Estimates, from a fitted model

For each compound: ML-estimated modulus of rigidity [GPa]; ML-estimated highest phonon frequency [cm⁻¹]
Ni2Ge: 49, 288
V0.4Cr0.6: 80, 352
Hf2Mn3Ni9P7: 80, 438
Ti2Zr: 36, 223
Ta0.05Nb0.95CrO4: 100, 864
Ag2Al2SSe3: 18, 421
Cr0.9W0.1SeO6: 14, 1105
Si2P2O: 33, 793
CuV6: 59, 312
Zn4S13Ga6: 30, 391
LiH12AuC4: 6.5, 3261
RbSbI2Cl8: 5.0, 362
Pb3Sb3.75B0.25O12: 38, 907
P-4m2 Zr2NbSb3: 61, 230
C0.99B0.01: 490, 1385
Mg0.7Al0.3: 23, 315
K3GdCdBr2Cl6: 10, 275
N0.92Al0.08: 5.7, 2562
Ga14H16FeN14: 34, 2094
Sr2Cu17: 37, 246
Cs4Sr5Pb2SO14: 27, 786
GeCl2: 9, 310
Ge5Pt6P2: 51, 372
Ca0.9988Sr0.0012SiO3: 53, 1077